Estimates, from a fitted model

For each compound: ML-estimated formation enthalpy [eV/at.]; ML-estimated shear modulus [gigapascals]; ML-estimated polycrystalline bulk modulus [gigapascals]; ML-estimated volume per atom [Å³]
Ti3Pd | -0.39, 48.7, 137, 16.2
SiBMo | -0.45, 177, 239, 11.3
YbFe4NO9 | -1.87, 54, 153, 11.2
Gd₅Ru₂ | -0.28, 24.1, 55, 26
TaO(AsO₄) (P4/n) | -2.29, 53, 61, 13.2
RbAgS | -0.79, 12.2, 25.9, 27
PtAu (P4/mmm) | 0.03, 51, 225, 15.8
Pr₃Eu₃P₁₉ | -0.87, 33.5, 59, 21
La₃Bi | -0.67, 24.3, 40.5, 34
Tl2FeSnS4 | -0.51, 12.7, 29.1, 26
Se₀.₇V₀.₃As | -0.35, 28.3, 45.3, 21
Cs₃Cd₁₅As₁₁ | -0.29, 17.1, 33.2, 27
Cu₃Sb₄ | -0.05, 31.7, 68, 21
Cs2Se | -1.32, 5.8, 13.8, 44
Pt₂TiO | -1.37, 83, 248, 13.0
Pr₂B₅F₂₁ | -3.49, 17.6, 34.9, 12.9
H₃LiO₅S | -1.52, 13.6, 26.0, 10.1
HfZn₂.₂Al₀.₈ | -0.39, 67, 107, 16.4
Hf₀.₉₂La₀.₀₈N₀.₉₄ | -1.88, 160, 249, 12.2
IrGe₂ | -0.29, 41.8, 166, 16.7
GdRh₀.₉₆Ru₀.₀₄ (Pm-3m) | -0.73, 32.7, 100, 20
AgBO2 | -1.70, 18.6, 65, 11.8
CsHf₂V₃O₁₂ | -2.89, 32.0, 51, 16.5